Neural-network predictions for real and hypothetical materials (not simulated directly):

- intermetallic Y8HfSc6Ag13 (space group Pmc2_1, #26): ML-r²SCAN shear modulus μ 25.9 GPa